Estimated by a model fitted to DFT

crystal; symmetry; case; method; remark; result
TiC; Fm-3m; Mg migration by the vacancy mechanism, rock-salt, on C's site, paired with a vacancy of C; ML-estimated r2SCAN meta-GGA; -; migration barrier 4.56 eV
m-HfO2; -; Mn_i-Li_i pair; ML-predicted HSE06 hybrid DFT; shallow levels aren't counted; transition level above valence band (+4/+3) 1.84 eV
ordered Hf0.5Zr0.5O2; Pc; Si_Zr-In_Hf pair, chemically ordered alloy; ML-HSE06 hybrid DFT; -; binding energy (positive if they attract) (Fermi level at the host's own trapped hole's level) 0.43 eV
sinoite (Si2N2O); -; Ge_Si-F_N pair; ML-predicted HSE06 hybrid DFT; -; binding energy (positive if they attract) (F_N(-2) + Ge_Si(-2) → F_N–Ge_Si(-4)) -0.83 eV